WCl6 (R-3), tellurium incorporated on the tungsten sublattice (Te(W)) by ML-r2SCAN+rVV10 with HSE06 band edges (remark: further charges may be stable) => transition level above valence band (+1/0) 0.72 eV